Values estimated by a neural network for possibly hypothetical materials (not calculations).

R3c Ag3AsSe3(11-20) on R-3 MgPdF6(01-12), fit 2; ML-r2SCAN+rVV10 (remark: this method failed a lab check); ideal work of separation 0.59 J m⁻²
Pnna GeAsSe(001) on Fm-3m SnTe(100); ML-r2SCAN+rVV10 (remark: this method failed a lab check); ideal work of separation 0.31 J m⁻²
Nb3Te(100)/TaON(100); ML-r2SCAN+rVV10 (remark: this method failed a lab check); ideal work of separation 2.60 J m⁻²
Fd-3m Pd13Te3(100) on Cm AlGa3N4(010) [wurtzite (11-20)]; ML-r2SCAN+rVV10 (remark: this method failed a lab check); ideal work of separation 1.89 J m⁻²
BaF2(111)/YCuO2(10-10); ML-r2SCAN+rVV10 (remark: this method failed a lab check); ideal work of separation 0.77 J m⁻²
P213 CoSi(110) on I-42d ZnSnAs2(110), fit 2; ML-r2SCAN+rVV10 (remark: this method failed a lab check); ideal work of separation 1.50 J m⁻²
Ca3PN(100)/CuAu3(111); ML-r2SCAN+rVV10 (remark: this method failed a lab check); ideal work of separation 1.81 J m⁻²
ZnGeP2(110)/LaOBr(001); ML-r2SCAN+rVV10 (remark: this method failed a lab check); ideal work of separation 0.21 J m⁻²
K2PtS2(011)/cubic C(100), lattice match 2; ML-r2SCAN+rVV10 (remark: this method failed a lab check); ideal work of separation 0.73 J m⁻²
CaF2(111)/IrF3(10-14), lattice match 2; ML-r2SCAN+rVV10 (remark: this method failed a lab check); ideal work of separation 1.71 J m⁻²
TiSi2(111) [Fddd]/MnIr(110); ML-r2SCAN+rVV10 (remark: this method failed a lab check); ideal work of separation 4.05 J m⁻²
P4/nmm Bi2OS2(001) on I-4 ZnGa2Te4(100); ML-r2SCAN+rVV10 (remark: this method failed a lab check); ideal work of separation 0.17 J m⁻²
CuBr(110)/SrSnO3(010); ML-r2SCAN+rVV10 (remark: this method failed a lab check); ideal work of separation 0.73 J m⁻²
AgTaF6(001)/Ag2BaSnSe4(001); ML-r2SCAN+rVV10 (remark: this method failed a lab check); ideal work of separation 0.55 J m⁻²
As(0001)/FeSi2(201); ML-r2SCAN+rVV10 (remark: this method failed a lab check); ideal work of separation 1.27 J m⁻²
F-43m ZnS(110) on Fm-3m BaTe(100); ML-r2SCAN+rVV10 (remark: this method failed a lab check); ideal work of separation 0.35 J m⁻²
Ge(100)/HoN(100); ML-r2SCAN+rVV10 (remark: this method failed a lab check); ideal work of separation 1.19 J m⁻²
Ibam SiS2(010) on I-42d CuGaSe2(110); ML-r2SCAN+rVV10 (remark: this method failed a lab check); ideal work of separation 0.17 J m⁻²
hexagonal NbN(10-12)/Cs2O(10-14), lattice match 2; ML-r2SCAN+rVV10 (remark: this method failed a lab check); ideal work of separation 1.74 J m⁻²
LaRu2(110)/YScO3(100), lattice match 2; ML-r2SCAN+rVV10 (remark: this method failed a lab check); ideal work of separation 1.94 J m⁻²
P63/mmc Ti2AlC(0001) on P63/mmc Er(0001); ML-r2SCAN+rVV10 (remark: this method failed a lab check); ideal work of separation 3.21 J m⁻²
GaAs(110)/YCuS2(100); ML-r2SCAN+rVV10 (remark: this method failed a lab check); ideal work of separation 0.56 J m⁻²
RuGe(110)/ErNiSb(100); ML-r2SCAN+rVV10 (remark: this method failed a lab check); ideal work of separation 2.77 J m⁻²
MoO3(100)/Cu(110); ML-r2SCAN+rVV10 (remark: this method failed a lab check); ideal work of separation 1.28 J m⁻²